Machine-learning estimates, not calculations

Task: estimate the ML-estimated r²SCAN+rVV10 result for the NdGa2(0001)/CaMg2Bi2(0001) interface (remark: this method failed a lab check: work of separation).
Answer: W_sep 1.43 J/m2

Q: What does ML-estimated r²SCAN+rVV10 give for Im-3m Li(110) on C2/c SrAl4O7(110) (remark: this method failed a lab check: work of separation)?
A: The W_sep is 1.76 J/m2.

Q: What does ML-estimated r²SCAN+rVV10 give for the CuBr(110)/ZnSiAs2(110) interface?
A: The W_sep is 0.9 J/m2.

Q: What does ML-estimated r²SCAN+rVV10 give for the NbB2(0001)/Pd3S(001) interface?
A: The W_sep is 4.26 J/m2.

Q: What does ML-estimated r²SCAN+rVV10 give for Pbcn W2C(111) on Fm-3m Ni(100)?
A: The W_sep is 4.62 J/m2.

Q: What does ML-estimated r²SCAN+rVV10 give for the YAg(111)/YbIn(111) interface?
A: The W_sep is 2.82 J/m2.

Task: estimate the ML-estimated r²SCAN+rVV10 result for RuAl(110) on rock salt-type KBr(110) (remark: this method failed a lab check: a work of adhesion's change between two substrates).
Answer: W_sep 0.51 J/m2

Q: What does ML-estimated r²SCAN+rVV10 give for Pa-3 CoS2(100) on Fm-3m MgSe(100) (remark: this method failed a lab check: work of separation)?
A: The W_sep is 0.62 J/m2.

Task: estimate the ML-estimated r²SCAN+rVV10 result for the HfTe2(0001)/GaAs(111)B interface (remark: this method failed a lab check: work of separation).
Answer: W_sep 0.43 J/m2

Task: estimate the ML-estimated r²SCAN+rVV10 result for the Hf3Al3C5(0001)/HfB2(11-20) interface.
Answer: W_sep 3.33 J/m2

Task: estimate the ML-estimated r²SCAN+rVV10 result for Fm-3m Al(110) on R-3m TlSbTe2(11-20) (remark: this method failed a lab check: work of separation).
Answer: W_sep 0.71 J/m2

Q: What does ML-estimated r²SCAN+rVV10 give for the YGa2(0001)/Ta2Si(112) interface?
A: The W_sep is 3.04 J/m2.

Task: estimate the ML-estimated r²SCAN+rVV10 result for the NbIr(100)/SrSnO3(001) interface (remark: this method failed a lab check: work of separation).
Answer: W_sep 3.47 J/m2

Q: What does ML-estimated r²SCAN+rVV10 give for the MoGe2(101)/Ca2GeO4(100) interface (remark: this method failed a lab check: work of separation)?
A: The W_sep is 1.3 J/m2.

Task: estimate the ML-estimated r²SCAN+rVV10 result for the YTaO4(010)/Ge(110) interface.
Answer: W_sep 0.44 J/m2

Task: estimate the ML-estimated r²SCAN+rVV10 result for Ba(110) on scheelite-type PbWO4(001) (remark: this method failed a lab check: a work of adhesion's change between two substrates).
Answer: W_sep 1.26 J/m2

Task: estimate the ML-estimated r²SCAN+rVV10 result for the Nb3Se4(10-10)/Cr2O3(01-12) interface (remark: this method failed a lab check: work of separation).
Answer: W_sep 1.62 J/m2

Q: What does ML-estimated r²SCAN+rVV10 give for the V5Si3(110)/PbTe(110) interface (remark: this method failed a lab check: work of separation)?
A: The W_sep is 2.15 J/m2.

Q: What does ML-estimated r²SCAN+rVV10 give for Cmce Ga(111) on Cmcm NaAlF4(010) (remark: this method failed a lab check: work of separation)?
A: The W_sep is 0.27 J/m2.

Q: What does ML-estimated r²SCAN+rVV10 give for the CoSi(110)/NdMg2(110) interface?
A: The W_sep is 2.86 J/m2.

Task: estimate the ML-estimated r²SCAN+rVV10 result for the Ru2Si(001)/Li2CeP2(0001) interface (remark: this method failed a lab check: work of separation).
Answer: W_sep 1.47 J/m2

Q: What does ML-estimated r²SCAN+rVV10 give for Cr(110) on aluminium diboride-type MgB2(10−11) (remark: this method has passed no lab check, and failed one on pairs that react)?
A: The W_sep is 4.04 J/m2.

Task: estimate the ML-estimated r²SCAN+rVV10 result for Fe(110) on rock salt-type BaO(110) (remark: this method failed a lab check: a work of adhesion's change between two substrates).
Answer: W_sep 1.27 J/m2

Task: estimate the ML-estimated r²SCAN+rVV10 result for the CrO2(100)/cubic TaN(100) interface.
Answer: W_sep 2.79 J/m2

Q: What does ML-estimated r²SCAN+rVV10 give for the Cu(111)/ScAs(100) interface?
A: The W_sep is 1.9 J/m2.

Task: estimate the ML-estimated r²SCAN+rVV10 result for the LaBi(100)/MoP(0001) interface.
Answer: W_sep 2.44 J/m2

Q: What does ML-estimated r²SCAN+rVV10 give for the Cr3C(011)/Ir2Si(010) interface?
A: The W_sep is 5.12 J/m2.

Task: estimate the ML-estimated r²SCAN+rVV10 result for the YGe3(010)/InGaSb2(001) [zincblende (100)] interface (remark: this method failed a lab check: work of separation).
Answer: W_sep 1.68 J/m2

Task: estimate the ML-estimated r²SCAN+rVV10 result for the B6O(01-12)/AlN(11-20) interface.
Answer: W_sep 3.79 J/m2

Task: estimate the ML-estimated r²SCAN+rVV10 result for P-31c Ti3O(10-10) on Fm-3m Co(110).
Answer: W_sep 4.94 J/m2

Q: What does ML-estimated r²SCAN+rVV10 give for Fddd TiGe2(010) on P-3m1 SrMg2As2(10-11) (remark: this method failed a lab check: work of separation)?
A: The W_sep is 0.84 J/m2.

Task: estimate the ML-estimated r²SCAN+rVV10 result for the Ni5Ge3(110)/BaAu2O4(100) interface (remark: this method failed a lab check: work of separation).
Answer: W_sep 2.77 J/m2